A fitted model's guesses for real and hypothetical materials

ML-r2SCAN with HSE06 band edges gives TaGe2 on top of InAlP2(001) (remark: this method failed a lab check) an electron barrier of 1.12 eV.
ML-r2SCAN gives Ni12RuAl3 (space group P4/mmm) an energy of formation of -0.29 eV per atom.
ML-r2SCAN+U gives Ba3TiMo2O9 (space group C2, #5) a shear modulus of 97 GPa.
ML-r2SCAN+rVV10 gives CaBi3Te6 (space group P2_1/m, #11) a plasma frequency of 1.44 eV.
ML-r2SCAN predicts that GeTe2S2O12 (space group P-1, #2) has an energy of formation of -1.34 eV per atom.
ML-r2SCAN+rVV10 with HSE06 band edges gives Rh(001) on Sr-ended SrSnO3(010) (orthorhombic perovskite structure) an electron barrier of 0.63 eV.
ML-r2SCAN gives ReSi on β-Ga2O3(001) an interface energy of 1.04 J/m².
ML-HSE06 + spin-orbit coupling predicts that the AlAs1−xPx (x = 0.125)/AlAs1−xSbx (x = 0.5) heterojunction grown on GaSb(001) (remark: this method failed a lab check) has a hole barrier from the first layer into the second of -0.23 eV.
ML-r2SCAN+rVV10 gives amorphous In70Fe30 oxide (remark: a learned potential made the glass) a density of 6.49 g/cm³.
an ML model of a dielectric-dependent hybrid + spin-orbit coupling predicts that KTaO3/Ba0.5Sr0.5TiO3 on AgNbO3(001) (remark: this method failed a lab check) has an electron barrier from the first layer into the second of -0.04 eV.
ML-r2SCAN gives Th5Ga2FeCoSe8 (space group Imma, #74) an energy of formation of -1.41 eV per atom.
ML-r2SCAN+rVV10 predicts that amorphous As56Hf27Si12Nb5 oxide (remark: a learned potential made the glass) has a formation energy of -2.39 eV/atom.